{"formula": "scandium zinc germanide Sc3Zn3Ge2", "sg": "Cmcm", "xc": "ML-r2SCAN meta-GGA", "permittivity at 633 nm (ε2)": 18.3}
{"formula": "intermetallic Ti3IrAl2", "sg": "C2/c", "xc": "ML-r2SCAN meta-GGA", "permittivity at 633 nm (ε2)": 24.6}